Estimates, from a fitted model

Columns: ML-estimated highest phonon frequency [cm⁻¹]; ML-estimated volume per atom [Å³]; ML-estimated bulk modulus [GPa]; ML-estimated Young's modulus [GPa]; ML-estimated modulus of rigidity [GPa]
ZnSr₀.₁Mg₀.₉F₄ = 548, 11.77, 83, 86, 33.0
Ba2Pr3Cd2P3O16 = 1035, 13.80, 95, 116, 46.5
Y₀.₉₉₂La₀.₀₀₈As₀.₉₈P₀.₀₂O₄ = 895, 12.99, 142, 155, 59
PbCl₃.₇₆Br₀.₂₄ = 373, 30.6, 13.5, 14.6, 5.6
CeO₆ = 1160, 15.42, 27.3, 40.7, 15.6
Al₀.₄₇Fe₀.₅₃O₂H = 1931, 8.33, 150, 217, 84
CdTe₀.₉₂Se₀.₀₈ = 164, 32.9, 42.0, 38.5, 14.3
DyGa3(BO3)4 = 1350, 9.54, 179, 195, 73
HfSbS = 302, 21.3, 96, 134, 54
Rb₃Nb₉(TeO₈)₄ = 939, 15.17, 73, 105, 40.2
V17Si31 = 437, 12.78, 168, 344, 149
GdNd₃(BO₃)₄ = 1272, 11.83, 142, 144, 57
Cd3Ni6W3C2O20 = 1172, 10.86, 141, 149, 57
Ag₀.₅₉Ge₀.₄₁ = 210, 17.94, 84, 72, 25.0
SnMoO₄ [Pnna] = 783, 11.70, 191, 225, 86
SrAl₅O₇F₃ = 902, 10.90, 132, 183, 72
Co₃TeS₃Cl = 432, 17.99, 57, 85, 33.3
Sr₂ZnSeO₆ = 773, 12.02, 139, 141, 55
Se₂I₅ = 229, 39.0, 8.9, 14.6, 5.6
NaH₂C₃Se = 2968, 13.90, 13.8, 16.7, 6.5
ordered Sn₀.₁₂₅Si₀.₈₇₅ [Fd3̄m] = 507, 21.5, 87, 132, 55
ordered CdTe₀.₆Se₀.₄ = 180, 31.1, 46.6, 41.3, 15.2
SrSn(GeO₃)₃ = 920, 14.20, 104, 113, 41.6
TeO = 530, 18.92, 33.5, 58, 24.0
LiZn13 = 265, 15.12, 71, 115, 43.6
Pb₀.₄₇Sn₀.₅₃Se = 68.1, 27.7, 48.5, 64, 25.1
CrSO = 637, 13.33, 112, 163, 66
RbSe₂ = 263, 33.9, 13.8, 18.9, 7.3
ordered NaC₈I₄ClO = 2069, 23.2, 11.4, 13.1, 5.1
Sr₂Mn₃V₄H₂O₁₆ = 1387, 12.41, 75, 88, 35.4
KAl(NH2)4 = 3403, 10.06, 24.7, 38.7, 15.5
KDy(GaH₄)₄ = 2027, 14.10, 11.8, 18.6, 7.6